Crystal	Symmetry	Method	Fermi-level density of states [per eV per atom]
Cr1 P4 Zn3	P1, triclinic	ML-r²SCAN+rVV10	0.17
C1 Hf2 N1	R-3m, rhombohedral	ML-optB86b-vdW	0.22
Al1 Ga1 Gd1 Zr1	Pmmm, orthorhombic	ML-r2SCAN meta-GGA	0.55
Ca1 Hg4 Pt2	P42/mnm, tetragonal	ML-r2SCAN meta-GGA	0.33
Ni2OsV	P4/mmm	ML-r2SCAN meta-GGA	0.7
Au6 In5 Mg5 Pd6 Si2	Cmmm, orthorhombic	ML-r2SCAN meta-GGA	0.29
TiSiAg3Sn	Pmmm	ML-r2SCAN meta-GGA	0.39
C22 Mg23 Nb6 Ti9 W12	Fm-3m, cubic	ML-r2SCAN meta-GGA	0.31
Au5 P3 Rh3 Y2 Zn1	Pmm2, orthorhombic	ML-r2SCAN meta-GGA	0.37
As1 Mn5	Cmmm, orthorhombic	ML-r2SCAN meta-GGA	0.58
Ca3 Ge2 Si2	Immm, orthorhombic	ML-r2SCAN meta-GGA	0.43
Fe1 Ga2 In5 Zr6	P321, trigonal	ML-r2SCAN meta-GGA	0.54
Au2 Cu3 Na1	P6/mmm, hexagonal	ML-r2SCAN meta-GGA	0.26
Mg2HfRh2Ca	P4/mmm	ML-DFT (PBEsol)	0.49
La1 Sc1	Pm-3m, cubic	ML-r²SCAN+rVV10	1.3
In8 La3 Pd3	C2/m, monoclinic	ML-r2SCAN meta-GGA	0.43